Estimates for ideal, clean interfaces

1. Pbcn V2C(010) on Pnma Pd3B(110): ML-r2SCAN+rVV10 work of separation 4.19 J/m²
2. Hf (101̄1)/SrSn₂As₂ (0001): ML-r2SCAN+rVV10 work of separation 1.71 J/m²
3. R-3m KSmS2(0001) on Immm Rb2PtS2(011): ML-r2SCAN+rVV10 work of separation 0.5 J/m²
4. P-3m1 Ag2F(01-11) on P213 CoSi(100): ML-r2SCAN+rVV10 work of separation 1.97 J/m²
5. Pd₂B (101)/MoN (112̄0): ML-r2SCAN+rVV10 work of separation 3.34 J/m²
6. Im-3m K(100) on Fm-3m Ir(111): ML-r2SCAN+rVV10 work of separation 1.72 J/m²
7. Ibam V6Si5(110) on I4/mcm KInTe2(100): ML-r2SCAN+rVV10 (remark: this method failed a lab check: work of separation) work of separation 1.45 J/m²
8. IrSi (011)/Mo (110): ML-r2SCAN+rVV10 work of separation 4.3 J/m²
9. NaMgF₃ (010)/Cu₃TaSe₄ (110): ML-r2SCAN+rVV10 work of separation 0.41 J/m²
10. R-3m RbDyO2(0001) on P4/nmm AgLaOS(001): ML-r2SCAN+rVV10 work of separation 0.66 J/m²
11. BaPd (010)/TiIr₃ (100): ML-r2SCAN+rVV10 work of separation 2.18 J/m²
12. Ni (001) on top of SrVO₃ (110) (cubic perovskite structure): ML-r2SCAN+rVV10 (remark: this method has passed no lab check, and failed one on pairs that react) work of separation 1.81 J/m²
13. orthorhombic BaTiO₃ (100)/FeAs₂ (101): ML-r2SCAN+rVV10 work of separation 0.84 J/m²
14. Mo₂N (001)/MgCl₂ (0001): ML-r2SCAN+rVV10 (remark: this method failed a lab check: work of separation) work of separation 0.45 J/m²
15. NbRh₃ (111)/V₃B₂ (100): ML-r2SCAN+rVV10 work of separation 5.11 J/m²
16. In (101) on top of Ta₂O₅ (110) (B-type pentoxide structure): ML-r2SCAN+rVV10 (remark: this method failed a lab check: a work of adhesion's change between two substrates) work of separation 0.82 J/m²